Surrogate-model predictions

Q: What does ML-r2SCAN+rVV10 give for Cmcm Pd3Te2(010) on I-42d ZnSnAs2(110) (remark: this method failed a lab check: work of separation)?
A: The work of interfacial separation is 1.17 J/m2.

Q: What does ML-r2SCAN+rVV10 give for Mo (110) covered by WN (0001)?
A: The work of interfacial separation is 7.01 J/m2.

Q: What does ML-r2SCAN+rVV10 give for FeRh (110) covered by Yb (111)?
A: The work of interfacial separation is 2.38 J/m2.

Q: What does ML-r2SCAN+rVV10 give for NiSi2 (111) covered by TmIn3 (111)?
A: The work of interfacial separation is 1.97 J/m2.

Q: What does ML-r2SCAN+rVV10 give for NiSi2 (111) covered by PtSe2 (0001)?
A: The work of interfacial separation is 1.04 J/m2.

Q: What does ML-r2SCAN+rVV10 give for P63/mcm Ti5Si3(10-11) on P6/mmm ZrB2(11-20)?
A: The work of interfacial separation is 3.99 J/m2.

Task: estimate the ML-r2SCAN+rVV10 result for Fe(110) on MoSi2(101) (molybdenum disilicide structure) (remark: this method has passed no lab check, and failed one on pairs that react).
Answer: work of separation (WoS) 4.13 J/m2

Q: What does ML-r2SCAN+rVV10 give for ZrRh3 (111) covered by TiSi2 (001) [Fddd]?
A: The work of interfacial separation is 4.97 J/m2.

Task: estimate the ML-r2SCAN+rVV10 result for a Rh (111) coating on Ga-terminated Ti2GaC (0001) (remark: this method has passed no lab check, and failed one on pairs that react).
Answer: work of separation (WoS) 4.48 J/m2

Q: What does ML-r2SCAN+rVV10 give for BiAlO3 (11-20) covered by trigonal SiO2 (10-10)?
A: The work of interfacial separation is 3.14 J/m2.

Q: What does ML-r2SCAN+rVV10 give for Ge (111) covered by K2SnCl6 (110)?
A: The work of interfacial separation is 0.39 J/m2.

Task: estimate the ML-r2SCAN+rVV10 result for LiZn (111) covered by Li (110).
Answer: work of interfacial separation 1.08 J/m2